Estimates for ideal, clean interfaces

We ran surrogate r2SCAN+rVV10 on Pm-3m HfRu(110) on Pm-3m ScAl3(110) and found that its work of separation is 3.3 J/m².
When Cu2SnTe3(010)/CaSe(100) is calculated with surrogate r2SCAN+rVV10 (remark: this method failed a lab check: work of separation), the work of separation is 0.4 J/m².
When YSb(100)/DyH2(111) is calculated with surrogate r2SCAN+rVV10, the work of separation is 1.2 J/m².
We ran surrogate r2SCAN+rVV10 on P6/mmm TaB2(0001) on Cmc21 Si2N2O(110) (remark: this method failed a lab check: work of separation) and found that its work of separation is 2.7 J/m².
When Ti5Se4(100)/Cs2SnCl6(111) is calculated with surrogate r2SCAN+rVV10 (remark: this method failed a lab check: work of separation), the work of separation is 0.4 J/m².
When P4/nmm TaMoN(001) on I4/mmm VNi3(001) is calculated with surrogate r2SCAN+rVV10, the work of separation is 3.1 J/m².
When LiGa(100)/ScB2(10-11) is calculated with surrogate r2SCAN+rVV10, the work of separation is 2.2 J/m².
When LuTaO4(010)/LaSeF(0001) is calculated with surrogate r2SCAN+rVV10, the work of separation is 0.8 J/m².
We ran surrogate r2SCAN+rVV10 on the Mg(0001)/C40-type NbSi2(0001) interface (remark: this method has passed no lab check, and failed one on pairs that react) and found that its work of separation is 2.1 J/m².
When WSi2(110)/Pd3P2S8(0001) is calculated with surrogate r2SCAN+rVV10 (remark: this method failed a lab check: work of separation), the work of separation is 0.6 J/m².
When Ag(100)/Sr2Sn(101) is calculated with surrogate r2SCAN+rVV10 (remark: this method failed a lab check: work of separation), the work of separation is 1.5 J/m².
When Fm-3m GdSb(100) on F-43m CuI(110) is calculated with surrogate r2SCAN+rVV10 (remark: this method failed a lab check: work of separation), the work of separation is 0.5 J/m².
We ran surrogate r2SCAN+rVV10 on Fm-3m Yb(110) on I4/mmm Sr2TiO4(001) (remark: this method failed a lab check: work of separation) and found that its work of separation is 0.9 J/m².
We ran surrogate r2SCAN+rVV10 on AuSn(0001)/K2UO4(001) (remark: this method failed a lab check: work of separation) and found that its work of separation is 0.3 J/m².
We ran surrogate r2SCAN+rVV10 on Ce(111) on CaCO3(10−14) (calcite structure) (remark: this method failed a lab check: a work of adhesion's change between two substrates) and found that its work of separation is 0.9 J/m².
When C2/c SrAl4O7(110) on Pnma MoO3(100) is calculated with surrogate r2SCAN+rVV10, the work of separation is 0.7 J/m².